* CaO2 in I4/mmm: ML-r²SCAN+SOC conduction band spin splitting parameter αc 0.0000 eV Å
* AgPPdS2O2 in Cm: ML-r²SCAN+SOC conduction band spin splitting parameter αc 0.1114 eV Å